These calculated values have been blurred a little, so none is exact.

For substitutional C on Ge or Si sites at the Si0.5Ge0.5/Ge(001) interface (0.78×10¹⁴ cm⁻²) (remark: the alloy is an ordered stand-in), we find the approximate r²SCAN dopant energy at the interface relative to that in bulk Si0.5Ge0.5 to be about 0.1 eV.
Question: For substitutional As on Ge or Si sites at the Si0.5Ge0.5/Ge(001) interface (1.55×10¹⁴ cm⁻²) (remark: the alloy is an ordered stand-in), what is the energy change on moving the impurity from bulk germanium to the interface in approximate r²SCAN? Answer: about -0.2 eV.
Turning to Al- or Ga-site Be at the Al0.5Ga0.5As-on-GaAs(001) interface (1.56×10¹⁴ cm⁻²), the approximate r²SCAN dopant energy at the interface relative to that in bulk Al0.5Ga0.5As amounts to -0.17 eV.
Method: approximate r²SCAN; property: dopant energy at the interface relative to that in bulk Si0.25Ge0.75; structure: S_Ge or S_Si at the Ge/Si0.25Ge0.75(001) heterointerface (0.79×10¹⁴ cm⁻²) (remark: the alloy is an ordered stand-in); value: 0.0 eV.
In approximate r²SCAN, the dopant energy at the interface relative to that in bulk Si0.75Ge0.25 associated with Se replacing Ge or Si at the interface between Si0.75Ge0.25 and the Si(110) substrate (1.19×10¹⁴ cm⁻²) (remark: the alloy is an ordered stand-in) is 0.07 eV.
The table lists the approximate r²SCAN energy change on moving the impurity from bulk silicon to the interface for interstitial Na at the Ge/Si(111) interface (1.95×10¹⁴ cm⁻²) as -0.2 eV.
For a system consisting of substitutional Sb on Ge or Si sites at the Si0.5Ge0.5/Ge(001) interface (1.55×10¹⁴ cm⁻²) (remark: the alloy is an ordered stand-in), the approximate r²SCAN dopant energy at the interface relative to that in bulk Si0.5Ge0.5 is about 0.15 eV.
What does approximate r²SCAN give for the dopant energy at the interface relative to that in bulk Si0.75Ge0.25 of the Si0.75Ge0.25/Si(001) heterojunction with Li incorporated interstitially at the interface (0.84×10¹⁴ cm⁻²) (remark: the alloy is an ordered stand-in)? -0.09 eV.
Modelling C incorporated on the N sublattice at the Al0.25Ga0.75N-on-GaN(0001) interface (2.85×10¹⁴ cm⁻²) with approximate HSE, one finds that the dopant energy at the interface relative to that in bulk GaN is 0.0 eV.
The entry for sulfur substituted for germanium or silicon at the interface of Ge grown on Si(110) (1.59×10¹⁴ cm⁻²) records the approximate HSE energy change on moving the impurity from bulk silicon to the interface as about -0.38 eV.
The approximate r²SCAN prediction for the energy change on moving the impurity from bulk silicon to the interface of C replacing Ge or Si at the interface between Si0.5Ge0.5 and the Si(110) substrate (0.6×10¹⁴ cm⁻²) (remark: the alloy is an ordered stand-in) is about -0.1 eV.
Note that the approximate r²SCAN energy change on moving the impurity from bulk silicon to the interface for Al in place of Si at the interface of GaP on Si(001) (1.69×10¹⁴ per cm²) is -1.0 eV.
The predicted dopant energy at the interface relative to that in bulk In0.5Al0.5As for Se incorporated on the As sublattice at the In0.5Al0.5As-on-In0.5Ga0.5As(001) interface (0.72×10¹⁴ cm⁻²), using approximate r²SCAN, is -0.1 eV.
